Estimates, from a fitted model

# ML-estimated electrical resistivity [μΩ cm]
EuMgHg [Pnma] is 51
ScV$_6$Ge$_6$ is 117
Ce(FeP)$_2$ is 152
iron monoantimonide is 265
Fe2Sb is 179
Al$_2$La$_3$ [P4$_2$/mnm] is 153
CeB$_2$CPt$_2$ is 79
Pd$_3$Sb$_4$Se$_2$ is 75
YGe$_2$Sn is 32.7
Nb$_4$P$_3$ is 85
HfTe is 64
Cd$_{0.3}$Zn$_{0.7}$ is 8.1
Ca$_{0.25}$Eu$_{0.75}$Cu$_{1.86}$P$_2$ is 111
ScRhSi3 is 75
Zr$_5$Sn$_3$Si is 89
LaBi$_6$Pt$_3$ is 111
Sr$_3$N is 27.0
Ce$_3$Au$_3$Si$_4$ is 125
SrPd$_2$S$_2$ is 70
rhodium monoboride is 34.3